At the ML-r2SCAN level, HgBeTe2 (space group Pna21) shows a largest longitudinal g of 13 mV m/N.
According to ML-r2SCAN, NaSr2ScGa2F14 (space group I41/amd) has a r2SCAN gap without the coupling of 7.25 eV.
According to ML-r2SCAN+rVV10, TaVAg6Po8 (space group P-4m2) (evaluated at temperature T = 300 K) has a heat capacity weighted anharmonic linewidth percent of frequency of 4.03.
At the ML-r2SCAN+rVV10 level, VTe2 (1 0 1) (space group C2/m) shows a tensile surface stress averaged over directions of 0.47 N/m.
According to ML-PBEsol, VRe (space group Pbcm) has a density of 14.7 g/cm³.
According to ML-HSE06 + SOC, In0.5Al0.5Sb/In0.625Al0.375As0.125Sb0.875 on InSb(110) has an estimated second layer's gap of 0.330 eV.
At the ML-r2SCAN level, Ba2La2Al (space group I4/mmm) shows a universal anisotropy index of 0.62.
At the ML-r2SCAN level, V2RuRh3 (space group P2/m) shows an elastic constant (C12) of 186 GPa.